Surrogate-model predictions

At the ML-predicted r²SCAN+rVV10 level, Pb(001)/HfO2(111) (baddeleyite structure) (remark: this method failed a lab check: a work of adhesion's change between two substrates) shows a work of interfacial separation per unit area of 0.45 J/m².
According to ML-predicted r²SCAN+rVV10, a film of YPd3(110) on HfH2(112) has an interface separation energy of 3.07 J/m².
At the ML-predicted r²SCAN+rVV10 level, a film of ZrSi2(021) on TiAlN2(001) [rock salt (100)] shows an interface separation energy of 2.11 J/m².
According to ML-predicted r²SCAN+rVV10, a film of Hf(10-11) on FePt(100) has an interface separation energy of 5.05 J/m².
According to ML-predicted r²SCAN+rVV10, I-42m Cu2ZnSiTe4(103) on I-42d AgGaSe2(103) has an interface separation energy of 0.86 J/m².
At the ML-predicted r²SCAN+rVV10 level, a film of AuZn(110) on PbI2(0001) [4H polytype] (remark: this method failed a lab check: work of separation) shows an interface separation energy of 0.31 J/m².
At the ML-predicted r²SCAN+rVV10 level, I41/a BaWO4(001) on P-4m2 AlGaAs2(112) [zincblende (110)] shows an interface separation energy of 0.63 J/m².
At the ML-predicted r²SCAN+rVV10 level, Pm-3m TbZn(111) on R-3m YOF(0001) (remark: this method failed a lab check: work of separation) shows an interface separation energy of 0.75 J/m².